Estimated by a model fitted to DFT

{"formula": "tetragonal ZrO₂", "case": "Fe hopping between interstitial positions, singly positive", "xc": "surrogate hybrid DFT (HSE06)", "migration barrier [eV]": 1.96}